Surrogate-model predictions

orthorhombic FeAl6 (001) with a fcc Ag (110) overlayer was studied in estimated r2SCAN+rVV10, where its work of separation equals 2.3 J/m^2.
Within estimated r2SCAN+rVV10, Ama2 Sr2SnS4(100) on R-3c LaAlO3(11-20) is found to have a work of separation of 0.7 J/m^2.
Pnma Co2Si(100) on C2/m Lu2Si2O7(110) was studied in estimated r2SCAN+rVV10 (remark: this method failed a lab check: work of separation), where its work of separation equals 1.7 J/m^2.
Within estimated r2SCAN+rVV10, orthorhombic RuAs2 (101) with a cubic BaZrO3 (100) overlayer is found to have a work of separation of 1.4 J/m^2.
orthorhombic antiperovskite Ba3GeO (010) with a bcc Ra (100) overlayer was studied in estimated r2SCAN+rVV10 (remark: this method failed a lab check: work of separation), where its work of separation equals 0.7 J/m^2.
Within estimated r2SCAN+rVV10, Pm-3m Pd3Sn(111) on Pm-3m YPt3(100) is found to have a work of separation of 3.3 J/m^2.
monoclinic Ti8Se3 (20-1) with a TiSi2 (001) [Cmcm] overlayer was studied in estimated r2SCAN+rVV10, where its work of separation equals 3.6 J/m^2.
the interface between Zr (0001) and YSi (111) was studied in estimated r2SCAN+rVV10 (remark: this method has passed no lab check, and failed one on pairs that react), where its work of separation equals 2.7 J/m^2.
Pm-3m YbHg(100) on I41md NbP(103) was studied in estimated r2SCAN+rVV10, where its work of separation equals 2.6 J/m^2.
hexagonal Nb3Te4 (10-10) with a CsCl-type NdHg (110) overlayer was studied in estimated r2SCAN+rVV10, where its work of separation equals 1.5 J/m^2.
Within estimated r2SCAN+rVV10, orthorhombic GeF2 (011) with a fcc Cu (111) overlayer (remark: this method failed a lab check: work of separation) is found to have a work of separation of 0.6 J/m^2.
Within estimated r2SCAN+rVV10, tetragonal Cs2HgO2 (001) with a hexagonal LaGa2 (0001) overlayer (remark: this method failed a lab check: work of separation) is found to have a work of separation of 0.4 J/m^2.